Surrogate-model predictions

Q: What does ML-r2SCAN+rVV10 give for Li (100) deposited on rock-salt NbN (100)?
A: The work of separation is 1.61 J/m².

Q: What does ML-r2SCAN+rVV10 give for PtGe2 (010) deposited on SnO (001) (remark: this method failed a lab check: work of separation)?
A: The work of separation is 0.67 J/m².

Q: What does ML-r2SCAN+rVV10 give for RbI (110) deposited on GeS (001)?
A: The work of separation is 0.27 J/m².

Q: What does ML-r2SCAN+rVV10 give for P-31c Ti3O(0001) on P4/mmm CuAu(110)?
A: The work of separation is 4.47 J/m².

Task: estimate the ML-r2SCAN+rVV10 result for Ni3Sn4 (100) deposited on hexagonal YSi2 (11-20).
Answer: work of separation 2.58 J/m²

Q: What does ML-r2SCAN+rVV10 give for ZnSe (100) deposited on La2Si2O7 (001)?
A: The work of separation is 0.74 J/m².

Task: estimate the ML-r2SCAN+rVV10 result for KErTe2 (10-14) deposited on SrSi6N8 (100).
Answer: work of separation 1.31 J/m²

Q: What does ML-r2SCAN+rVV10 give for RhSi (110) deposited on RuSi (110) (remark: this method failed a lab check: work of separation)?
A: The work of separation is 4.65 J/m².

Task: estimate the ML-r2SCAN+rVV10 result for Nb5Si3 (100) deposited on TmIn3 (100).
Answer: work of separation 2.91 J/m²

Task: estimate the ML-r2SCAN+rVV10 result for Nb3Pt (100) deposited on Lu2WO6 (101) (remark: this method failed a lab check: work of separation).
Answer: work of separation 2.63 J/m²

Task: estimate the ML-r2SCAN+rVV10 result for Mo3Te4 (01-12) deposited on SrGa4 (103).
Answer: work of separation 0.75 J/m²

Task: estimate the ML-r2SCAN+rVV10 result for CoAl (110)/N-terminated Ti3AlN (001) (antiperovskite type) (remark: this method has passed no lab check, and failed one on pairs that react).
Answer: work of separation 3.16 J/m²

Q: What does ML-r2SCAN+rVV10 give for I-42d MgGeAs2(110) on I-42d MgSiAs2(110)?
A: The work of separation is 1.51 J/m².

Task: estimate the ML-r2SCAN+rVV10 result for Re (0001)/La2SiO5 (100) (X1 oxyorthosilicate type) (remark: this method failed a lab check: a work of adhesion's change between two substrates).
Answer: work of separation 1.3 J/m²

Task: estimate the ML-r2SCAN+rVV10 result for P4/mmm NbRu(111) on Fd-3m Pd13Te3(111).
Answer: work of separation 4.71 J/m²

Task: estimate the ML-r2SCAN+rVV10 result for Pnma YCuS2(001) on R-3m Sr2NBr(0001).
Answer: work of separation 0.92 J/m²